Task: estimate the ML-HSE06 result for Cd<sub>2</sub>Au<sub>2</sub>Cs (I4/mmm).
Answer: estimated band gap E<sub>g</sub> 0.00 eV

Task: estimate the ML-r²SCAN result for Ag2U3Te4O18 (P2).
Answer: bulk modulus B<sub>0</sub> 43.0 GPa

Q: What does ML-HSE06 give for amorphous Al<sub>6</sub>Sb<sub>32</sub>Se<sub>11</sub>Si<sub>51</sub> (remark: a learned potential made the glass)?
A: The estimated energy gap excluding band tails is 1.65 eV.

Q: What does ML-r²SCAN give for Sc<sub>5</sub>FeLa<sub>3</sub> (P-62m)?
A: The free-carrier plasma frequency is 1.86 eV.

Task: estimate the ML model of a dielectric-dependent hybrid + spin-orbit coupling result for a NaNbO<sub>3</sub>/AgTaO<sub>3</sub> heterostructure, pseudomorphic on LaGaO<sub>3</sub>(001) (remark: this method failed a lab check).
Answer: band offset CBM(second layer) − CBM(first layer) 0.50 eV

Q: What does an ML model of a dielectric-dependent hybrid + spin-orbit coupling give for a SrZrO<sub>3</sub>/K<sub>x</sub>Na<sub>1−x</sub>SbO<sub>3</sub> (x = 0.5) heterostructure, pseudomorphic on LaInO<sub>3</sub>(001) (remark: this method failed a lab check)?
A: The band offset CBM(second layer) − CBM(first layer) is -3.98 eV.

Task: estimate the ML-r2SCAN+rVV10 with HSE06 band edges result for a CuAu (101)/Ca-terminated CaZrO<sub>3</sub> (010) stack.
Answer: electron Schottky barrier 2.45 eV

Q: What does ML-r2SCAN with HSE06's shift give for amorphous Si<sub>0.55</sub>Ca<sub>0.33</sub>B<sub>0.12</sub>O<sub>1.61</sub> (remark: a learned potential made the glass; this method failed a lab check)?
A: The estimated E<sub>Tauc</sub> is 6.64 eV.

Q: What does ML-r²SCAN give for amorphous SiO2/HfO2 with an oxide layer of 50% Ga and 50% Be (remark: a learned potential made the glass; this method failed a lab check; the HfO2 is largely crystalline)?
A: The change in threshold voltage is 0.128 V.

Q: What does ML-r2SCAN+rVV10 give for a monoclinic CaGa<sub>4</sub>O<sub>7</sub> (20-1)/rhombohedral Tl<sub>2</sub>O (0001) stack (remark: this method failed a lab check)?
A: The work of separation (WoS) is 0.54 J/m².

Q: What does ML-rev-vdW-DF2 give for GeSSe (C2)?
A: The estimated band gap E<sub>g</sub> is 1.51 eV.

Task: estimate the ML-r2SCAN+U result for the (0001) surface of GeTeO3 (R32).
Answer: specific surface energy 0.07 J/m²

Q: What does ML-r²SCAN give for Pa<sub>2</sub>PrO<sub>6</sub> (Immm)?
A: The shear elastic modulus is 88 GPa.

Q: What does ML-r²SCAN give for amorphous B<sub>25</sub>Co<sub>57</sub>Nb<sub>6</sub>Zr<sub>12</sub> (remark: a learned potential made the glass; the modulus is about 15% above a fully relaxed glass's)?
A: The Young's modulus (Y) is 178 GPa.

Task: estimate the ML-r2SCAN+rVV10 result for P63/mmc NbSe2(0001) on P42/mnm ZnF2(100) (remark: this method failed a lab check).
Answer: work of separation (WoS) 0.22 J/m²

Task: estimate the ML-r²SCAN result for BPt<sub>6</sub>Rh<sub>2</sub>C (P-42m).
Answer: formation energy per atom -0.02 eV/atom

Task: estimate the ML-r2SCAN with HSE06 band edges result for substitutional B on the Ge site in MgGeAs<sub>2</sub> (I-42d) (remark: further charges may be stable).
Answer: acceptor ionization energy (0/1-) 0.01 eV

Q: What does ML-r2SCAN with HSE06 band edges give for substitutional Bi on the Pb site in palmierite (K<sub>2</sub>PbS<sub>2</sub>O<sub>8</sub>) (remark: further charges may be stable)?
A: The (1+/0) donor level above the valence band is 4.14 eV.

Task: estimate the ML-HSE06 result for Rb5Hg2BH12 (Fddd).
Answer: optical permittivity ε<sub>opt</sub> 2.77

Q: What does ML-HSE06 + spin-orbit coupling give for a MgS/In<sub>x</sub>Al<sub>1−x</sub>P (x = 0.0625) heterostructure, pseudomorphic on GaAs(110) (remark: this method failed a lab check)?
A: The band offset VBM(first layer) − VBM(second layer) is -1.94 eV.

Task: estimate the ML-r²SCAN result for Nb5Si3 (Cmmm).
Answer: α<sub>V</sub>/3 at 300 K 6.3 ppm/K

Task: estimate the ML-HSE06 + spin-orbit coupling result for an In<sub>0.625</sub>Ga<sub>0.375</sub>P<sub>0.625</sub>Sb<sub>0.375</sub>/In<sub>0.1875</sub>Al<sub>0.8125</sub>As<sub>0.25</sub>Sb<sub>0.75</sub> heterostructure, pseudomorphic on In<sub>0.75</sub>Al<sub>0.25</sub>As(001) (remark: this method failed a lab check).
Answer: band offset VBM(first layer) − VBM(second layer) -0.08 eV

Q: What does ML-r2SCAN+rVV10 with HSE06 band edges give for a Cu<sub>3</sub>Au (111)/LaScO<sub>3</sub> (010) stack?
A: The electron Schottky barrier is 3.40 eV.

Task: estimate the ML-HSE06 + spin-orbit coupling result for an Al<sub>x</sub>Ga<sub>1−x</sub>P (x = 0.8125)/AlAs<sub>1−x</sub>P<sub>x</sub> (x = 0.4375) heterostructure, pseudomorphic on InP(001) (remark: this method failed a lab check).
Answer: band offset CBM(second layer) − CBM(first layer) 0.12 eV

Q: What does ML-r²SCAN give for Fe<sub>3</sub>Si deposited on Si (111)?
A: The interfacial energy is 1.90 J/m².

Q: What does an ML model of a dielectric-dependent hybrid + spin-orbit coupling give for a Ba<sub>x</sub>Sr<sub>1−x</sub>TiO<sub>3</sub> (x = 0.5)/KNbO<sub>3</sub> heterostructure, pseudomorphic on NdGaO<sub>3</sub>(001) (remark: this method failed a lab check)?
A: The band offset CBM(second layer) − CBM(first layer) is -0.66 eV.

Q: What does ML-r²SCAN give for the AlIrTh(11-21) surface (P-62m)?
A: The WF is 3.60 eV.

Q: What does ML-HSE06 give for substitutional W on the Sb site in AgBaSb (P6<sub>3</sub>/mmc) (remark: further charges may be stable)?
A: The (1+/0) donor level above the valence band is 0.01 eV.

Q: What does ML-HSE06 give for the SrP<sub>3</sub>O<sub>8</sub>(001) surface (C2/m) (from the bulk band edges)?
A: The IP is 6.96 eV.

Task: estimate the ML-r²SCAN result for amorphous SiO<sub>2</sub>/HfO<sub>2</sub> with a mixed-oxide dipole layer (75% Bi, 25% Be) (remark: a learned potential made the glass; this method failed a lab check; the HfO2 is largely crystalline).
Answer: change in threshold voltage -0.615 V

Q: What does ML-HSE06 give for Mg<sub>5</sub>Se<sub>3</sub>SO (R-3m)?
A: The optical permittivity ε<sub>opt</sub> is 5.22.

Task: estimate the ML-r²SCAN result for CoMo<sub>2</sub>P<sub>2</sub> (Immm).
Answer: intrinsic resistivity at 300 K 41.0 μΩ·cm